BaHgP2O7 (P-1, No. 2), (100) surface plane, from the bulk band edges
functional: ML-hybrid DFT (HSE06)
ionization potential (IP): 7.54 eV